Estimates for ideal, clean interfaces

With ML-predicted r2SCAN+rVV10, we obtain for a hexagonal NbN(10-12)/CsAuCl3(112) stack (remark: this method failed a lab check: work of separation) a work of separation of 2.67 J/m².

Calculations on PtSi(111) with a Re(0001) overlayer with ML-predicted r2SCAN+rVV10 (remark: this method has passed no lab check, and failed one on pairs that react) yield a work of separation of 3.51 J/m².

With ML-predicted r2SCAN+rVV10, we obtain for P-421c Pd4S(100) on P42/mnm ZnF2(100) (remark: this method failed a lab check: work of separation) a work of separation of 0.65 J/m².

With ML-predicted r2SCAN+rVV10, we obtain for a CeO2(110)/AlNbO4(20-1) stack a work of separation of 0.6 J/m².

With ML-predicted r2SCAN+rVV10, we obtain for YF3(001) with a Pt(001) overlayer (remark: this method failed a lab check: a work of adhesion's change between two substrates) a work of separation of 0.69 J/m².

With ML-predicted r2SCAN+rVV10, we obtain for a BiInO3(010)/CaZrO3(010) stack a work of separation of 1.27 J/m².

Calculations on Fm-3m Li2S(110) on Cmc21 ZrGeTe4(010) with ML-predicted r2SCAN+rVV10 yield a work of separation of 0.28 J/m².

Calculations on a Ru(0001)/Mo5Ge3(110) stack with ML-predicted r2SCAN+rVV10 yield a work of separation of 4.56 J/m².

Calculations on a Zr2InN(0001)/GaAs(110) stack with ML-predicted r2SCAN+rVV10 (remark: this method failed a lab check: work of separation) yield a work of separation of 2.86 J/m².

With ML-predicted r2SCAN+rVV10, we obtain for a TiAl3(001)/Rb2PtC2(10-10) stack (remark: this method failed a lab check: work of separation) a work of separation of 0.52 J/m².

With ML-predicted r2SCAN+rVV10, we obtain for an Y2C(0001)/BaF2(111) stack (remark: this method failed a lab check: work of separation) a work of separation of 0.79 J/m².

Calculations on a CuAu3(110)/BiInO3(100) stack with ML-predicted r2SCAN+rVV10 (remark: this method failed a lab check: work of separation) yield a work of separation of 1.45 J/m².